# Estimates from a network trained on simulations for materials that may not exist (not simulated directly)

bcc tantalum, isolated Cu solute atom | ML-DFT-r2SCAN | heat of solution from its element 0.7 eV
iridium (Ir) in #229, isolated Mg solute atom | ML-DFT-r2SCAN | heat of solution from its element -0.8 eV
face-centered cubic gold, isolated Ba solute atom | ML-DFT-r2SCAN | heat of solution from its element -0.3 eV
Ni in Fm-3m, dilute Y solute | ML-DFT-r2SCAN | heat of solution from its element 0.7 eV
bcc titanium, isolated Sn solute atom | ML-DFT-r2SCAN | heat of solution from its element -1.3 eV